Within ML-DFT (r2SCAN), Ga and Sr on each other's sites in strontium gallium nitride Sr3Ga2N4 (C2/c, No. 15) (charge: 0) is found to have an energy to exchange two nearby atoms of 4.05 eV.
The (1 0 1) facet of Dy-Ti-In compound DyTi2In4 (I4/mmm, No. 139) was studied in ML-RPBE, where its adsorption energy of S by RPBE equals -2.05 eV.
Within ML-r2SCAN with HSE06 band edges, a P interstitial (P_i) in B1 P1 (F-43m, No. 216) (remark: further charges may be stable) is found to have a transition level above valence band (+1/0) of 0.67 eV.
Within ML-DFT (r2SCAN), a RuZn3/β-Ga2O3(-201) stack is found to have an interface energy of 1.03 J/m².
Within ML-r2SCAN with HSE06 band edges, a Mg-on-K antisite (Mg_K) in potassium magnesium fluoride KMgF3 (Pnma, No. 62) (in the growth regime where the defect forms most readily) (remark: further charges may be stable) is found to have a formation energy with Fermi level in mid gap of -0.65 eV.
Within ML-r2SCAN+rVV10, trigonal AlPO4(0001) covered by tetragonal NbIr(110) (remark: this method failed a lab check) is found to have a work of separation of 2.28 J/m².
The (10-13) facet of W-Cr-Ir compound WCrIr6 (P-6m2, No. 187) was studied in ML-DFT (r2SCAN), where its work function equals 4.90 eV.
Within ML-DFT (r2SCAN), amorphous strontium sodium niobium oxide (Na/(Sr+Na+Nb) = 0.17, Nb/(Sr+Na+Nb) = 0.04) (remark: a learned potential made the glass) is found to have a static dielectric constant of 13.5.
O6 S6 Sc5 Y3 (Ia-3d, No. 230) was studied in ML-DFT (r2SCAN) (remark: without LO-TO splitting), where its top optical phonon equals 631 cm-1.
Within ML-DFT (r2SCAN), the (1 0 -1) facet of yttrium magnesium platinum oxide Y2MgPtO6 (P21/c, No. 14) is found to have a surface energy of 1.85 J/m2.
The (10-11) facet of nickel rhodium antimonide NiRh2Sb3 (P-6m2, No. 187) was studied in ML-r2SCAN+rVV10, where its surface energy equals 1.24 J/m2.
Within ML-DFT (r2SCAN), a-HfO2 with an Ag3Ba overlayer, with 4.5 interfacial O atoms per nm² (remark: a learned potential made the glass; this method failed a lab check) is found to have an effective work function of 4.03 eV.